Rough figures, taken from calculations and perturbed at random

With approximate HSE, we obtain for a defect pair of the silicon vacancy and an oxygen dopant on a nitrogen site in beta-Si3N4 (remark: the host may rearrange around O_N–v_Si(-1); O_N–v_Si can rearrange into a lower defect) a (1-/3-) defect level above the top of the valence band of 2.72 eV. Calculations on a defect pair of interstitial hydrogen and a nitrogen dopant on an oxygen site in cubic Y2O3 (space group Ia-3) with approximate HSE yield a (4+/3+) defect level above the top of the valence band of 0.96 eV. Calculations on a defect pair of a phosphorus substitutional and a gold substitutional in Si with approximate HSE (remark: at or just beyond a band edge in HSE06) yield a (2+/1+) defect level above the top of the valence band of 0.24 eV. Calculations on a defect pair of an yttrium dopant on a hafnium site and a lanthanum dopant on a hafnium site in hafnon (HfSiO4) with approximate HSE (remark: a lower state of La_Hf–Y_Hf(+1) may be missing) yield a (1+/0) defect level above the top of the valence band of 0.29 eV. With approximate HSE, we obtain for a defect pair of a nitrogen dopant on an oxygen site and a hafnium dopant on a zirconium site in monoclinic ZrO2 a (4+/2+) defect level above the top of the valence band of 2.05 eV. With approximate HSE, we obtain for a zinc–tellurium divacancy in ZnTe a (0/2-) defect level above the top of the valence band of 1.54 eV. With approximate HSE, we obtain for O on C's site next to a vacancy of Si in 3C-SiC (space group F-43m) a (1+/0) defect level above the top of the valence band of 1.4 eV. With approximate HSE, we obtain for a defect pair of interstitial copper and a zinc dopant on an aluminum site in alpha-Al2O3 (remark: Zn_Al–Cu_i(+2) can rearrange into a lower defect; Zn_Al–Cu_i can rearrange into a lower defect) a (2+/1+) defect level above the top of the valence band of 1.38 eV. Calculations on a defect pair of a magnesium dopant on a gallium site and a carbon dopant on an oxygen site in monoclinic Ga2O3 with approximate HSE yield a (0/1-) defect level above the top of the valence band of 3.34 eV. Calculations on a defect pair of a beryllium dopant on a boron site and a beryllium dopant on a boron site in hexagonal BN with approximate HSE yield a (1+/0) defect level above the top of the valence band of -0.28 eV. Calculations on a defect pair of interstitial sodium and a boron dopant on a silicon site in α-quartz SiO2 with approximate HSE (remark: the host may rearrange around B_Si–Na_i(-2); some electrons of B_Si–Na_i(-2) may be the host's own) yield a (0/2-) defect level above the top of the valence band of 7.46 eV. With approximate HSE, we obtain for Al on Ti's site next to N on O's site in anatase TiO2 (space group I41/amd) (remark: Al_Ti–N_O(+6) may not be converged) a (6+/4+) defect level above the top of the valence band of 1.74 eV. Calculations on a vacancy of Al next to interstitial H in wurtzite AlN (space group P63mc) with approximate HSE yield a (0/1-) defect level above the top of the valence band of 1.9 eV. Calculations on a defect pair of a strontium dopant on a hafnium site and a silicon dopant on a hafnium site in HfZrO4 (space group Pc) (chemically ordered alloy) with approximate HSE (remark: the host may rearrange around Si_Hf–Sr_Hf(0)) yield a (0/2-) defect level above the top of the valence band of 0.89 eV. With approximate HSE, we obtain for Cl on O's site next to interstitial H in Cu2O (space group Pn-3m) a (2+/1+) defect level above the top of the valence band of 0.06 eV. With approximate HSE, we obtain for Ti on Hf's site next to Y on Hf's site in monoclinic HfO2 (space group P21/c) a (0/1-) defect level above the top of the valence band of 1.02 eV.